# ML estimates (not simulated directly)

Task: estimate the ML-r2SCAN+rVV10 with HSE06 band edges result for cubic ZnS(110) with a cubic ZnS(100) overlayer.
Answer: conduction offset (film less substrate) -0.10 eV

Q: What does ML-r2SCAN give for triclinic Ba2CuH2Se4O12 in P-1?
A: The widest phonon gap is 2107 cm-1.

Q: What does ML-r2SCAN with HSE06 band edges give for Br incorporated on the Se sublattice (Br_{Se}) in monoclinic RuBiSe in P2_1/c (at the allowed chemical potentials that minimize its formation energy) (remark: further charges may be stable)?
A: The formation energy with Fermi level at valence band top (charge +1) is 0.90 eV.

Q: What does ML-r2SCAN give for trigonal Mn4NiSc5 in P31m?
A: The sunlight absorbed by an opaque piece is 45.9 %.

Q: What does ML-r2SCAN+rVV10 give for orthorhombic MoSe in Pnma?
A: The largest spin moment within a sphere is 0.54 μB.

Task: estimate the ML-r2SCAN result for Cr8Ni7Ir16Pt in P4/n.
Answer: permittivity at 633 nm (ε2) 38.7

Task: estimate the ML-r2SCAN+rVV10 result for rhombohedral MgRb4Br6(01-12) surface in R-3c.
Answer: tensile surface stress averaged over directions 0.10 N/m

Task: estimate the ML-r2SCAN result for orthorhombic PdIrHf in Cmcm.
Answer: width of hyperbolic range 0.000 eV

Q: What does ML-r2SCAN+rVV10 give for trigonal Yb2BaI6 in P-31m?
A: The electron mass (in the ab plane) is 0.65 m_e.

Q: What does ML-r2SCAN give for Ba2Pd6PAs in R-3m?
A: The elastic constant (C33) is 133 GPa.

Q: What does ML-r2SCAN give for Be2Al4Ni6B13 in P6422?
A: The width of hyperbolic range is 0.001 eV.

Q: What does ML-r2SCAN + SOC give for trigonal BaCdSe2O8 in P-3?
A: The conduction spin splitting coefficient α is 0.0000 eV Å.

Task: estimate the ML-r2SCAN result for tetragonal Cu8Ti8Si7Ge in P-42m.
Answer: cohesive energy 4.85 eV/atom

Q: What does ML-r2SCAN give for trigonal Mg2Ga2CaSr2 in P321?
A: The Young's modulus is 47.0 GPa.

Q: What does ML-r2SCAN+rVV10 and r2SCAN give for monoclinic Au2Tl2P2Se6 in C2/m?
A: The highest polar longitudinal frequency is 473 cm-1.

Task: estimate the ML-r2SCAN result for orthorhombic Zn2Ba7SbPO14 in Cmmm.
Answer: electron mass (along c) 0.53 m_e